Estimates for ideal, clean interfaces

| Crystal | Theory | Remark | Result |
|---|---|---|---|
| hexagonal Ru (10-11) deposited on monoclinic Co2Al9 (011) | ML-predicted r2SCAN+rVV10 | - | interface separation energy 4.65 J m-2 |
| orthorhombic CaBr2 (010) deposited on orthorhombic TcP3 (100) | ML-predicted r2SCAN+rVV10 | - | interface separation energy 0.41 J m-2 |
| L12 Ni3Si (100) deposited on cubic Ag2O (100) | ML-predicted r2SCAN+rVV10 | this method failed a lab check: work of separation | interface separation energy 3.65 J m-2 |
| Pm-3m SmRh(100) on F-43m GaN(110) | ML-predicted r2SCAN+rVV10 | this method failed a lab check: work of separation | interface separation energy 2.84 J m-2 |
| Fm-3m Ag(111) on P63mc InN(10-10) | ML-predicted r2SCAN+rVV10 | this method failed a lab check: work of separation | interface separation energy 1.54 J m-2 |
| bcc Cr (110) deposited on C15 YRh2 (100) | ML-predicted r2SCAN+rVV10 | - | interface separation energy 3.7 J m-2 |
| orthorhombic CrB (010) deposited on pyrite-type PdSb2 (100) | ML-predicted r2SCAN+rVV10 | - | interface separation energy 2.6 J m-2 |
| F-43m GaAs(110) on Ibam Ba2ZnAs2(010) | ML-predicted r2SCAN+rVV10 | - | interface separation energy 0.54 J m-2 |
| R-3m B(11-20) on I41/a HfGeO4(001) | ML-predicted r2SCAN+rVV10 | - | interface separation energy 1.95 J m-2 |
| fcc Pt (100) deposited on tetragonal MnF2 (101) | ML-predicted r2SCAN+rVV10 | this method failed a lab check: work of separation | interface separation energy 0.71 J m-2 |
| cubic MgAg (110) deposited on C49 ZrSi2 (021) | ML-predicted r2SCAN+rVV10 | - | interface separation energy 1.94 J m-2 |
| F-43m AgI(110) on R-3m CuRhO2(10-14) | ML-predicted r2SCAN+rVV10 | - | interface separation energy 0.83 J m-2 |
| I4/mmm TaNi2(110) on Fm-3m NdTe(100) | ML-predicted r2SCAN+rVV10 | - | interface separation energy 2.1 J m-2 |
| Pm-3m AuZn(110) on I4/mcm Ta5Ge3(110) | ML-predicted r2SCAN+rVV10 | - | interface separation energy 3.16 J m-2 |
| P4/mmm TiAl(101) on P-421c Pd4S(001) | ML-predicted r2SCAN+rVV10 | - | interface separation energy 4.58 J m-2 |
| tetragonal TiAl3 (001) deposited on NaCl-type ErAs (100) | ML-predicted r2SCAN+rVV10 | - | interface separation energy 1.86 J m-2 |
| TiAl(101) on Al2SiO5(001) (andalusite structure) | ML-predicted r2SCAN+rVV10 | this method failed a lab check: a work of adhesion's change between two substrates | work of interfacial separation per unit area 1.26 J m-2 |
| trigonal CaI2 (0001) deposited on monoclinic As2Te3 (001) | ML-predicted r2SCAN+rVV10 | - | interface separation energy 0.2 J m-2 |
| antifluorite Ir2P (100) deposited on cubic Laves phase ScNi2 (100) | ML-predicted r2SCAN+rVV10 | - | interface separation energy 4.69 J m-2 |
| P63/mmc Ta2AlC(0001) on P6/mmm MgB2(0001) | ML-predicted r2SCAN+rVV10 | - | interface separation energy 8.21 J m-2 |
| tetragonal W5Si3 (100) deposited on fcc Pb (100) | ML-predicted r2SCAN+rVV10 | - | interface separation energy 1.83 J m-2 |
| cubic Ir3Ge7 (110) deposited on cubic GaN (110) | ML-predicted r2SCAN+rVV10 | this method failed a lab check: work of separation | interface separation energy 1.96 J m-2 |
| hexagonal V2AlC (0001) deposited on hexagonal ScB2 (0001) | ML-predicted r2SCAN+rVV10 | - | interface separation energy 6.95 J m-2 |
| Ce (111)/YB6 (111) | ML-predicted r2SCAN+rVV10 | this method has passed no lab check, and failed one on pairs that react | work of interfacial separation per unit area 2.48 J m-2 |